ML-r2SCAN+rVV10 gives the (101) surface of stannic selenide (SnSe2) in I-42d, No. 122 an estimated band gap at the surface of 1.22 eV.

ML-r2SCAN+rVV10 predicts that the (31-2) surface of Pb5SnCl12 in C2/m, No. 12 has an estimated band gap at the surface of 2.93 eV.

ML-r2SCAN+U predicts that the (010) surface of TmCo3O6 in C2/m (remark: 4f levels left out) has an estimated band gap at the surface of 1.36 eV.

ML-r²SCAN gives the (10-10) surface of YTiSbO6 in P-31c, No. 163 an estimated band gap at the surface of 3.00 eV.

ML-r2SCAN+U gives the (100) surface of KNaTaSbO8 in P-1, No. 2 an estimated band gap at the surface of 3.20 eV.

ML-r²SCAN gives the (100) surface of YAuGeS3 in Cmcm, No. 63 an estimated band gap at the surface of 0.91 eV.

ML-r²SCAN gives the (01-12) surface of barium hexafluorostannate (BaSnF6) in R-3, No. 148 an estimated band gap at the surface of 5.90 eV.

ML-r²SCAN predicts that the (010) surface of GdCdO3 in P21/c, No. 14 has an estimated band gap at the surface of 1.11 eV.